Estimates, from a fitted model

# ML-estimated band gap [eV]; ML-estimated Debye temperature θ_D [K]; ML-estimated atomic volume Ω [Å³]; ML-estimated point of fusion [kelvins]
K9Bi13Se24: 0.82 181 30 1052
Li9PS3: 3.12 583 14.9 1455
NaLaGa4S8: 3.22 274 22 1288
RbY2TaO6: 4.71 412 14.6 2302
MgVS3: 1.06 324 19.0 1375
Mg0.96Zn0.04O: 7.44 906 9.3 2700
CsZnAsO4: 5.03 254 18.0 1219
Mg0.05Zn0.95As: 1.04 287 20 1071
GaSe0.33Te0.67: 1.61 191 28 1112
Gd4GaSbO9: 4.24 368 14.4 1858
LiTi2BiO6: 3.31 425 11.7 1424
Cu0.59Ga1.41S2.7: 1.90 306 20 1282
SmNdO3: 4.90 391 15.2 2459
CsScSe1.6Te0.4O6: 4.48 267 17.3 1206
KS2N3: 3.36 229 19.0 463
AgInSSe: 1.60 184 26 1173
La2Ge2Se4.9S2.1: 1.94 218 26 1223
Mg1.25Zn0.75LiAlSe4: 3.68 270 24 1328
LiYS2 (R-3m): 3.59 354 20 1796
EuCdGeTe4: 1.36 156 33 1008
Rb2Al2Ru3O10: 0.94 348 14.7 1470
Sc2Se0.6Te2.4: 0.66 235 28 1650
InSb0.95P0.05 (P63mc): 0.21 205 34 812
Cd0.5Co0.61Se0.39S0.5: 0.71 232 18.8 1201